Properties predicted by machine learning for real and hypothetical materials.

According to ML-r2SCAN+U, monoclinic RbLiTiNiO4 (Cm) has a mh of 5 mₑ. At the ML-r2SCAN+U level, MgTi11O20 (Pm) shows a mh of 13 mₑ.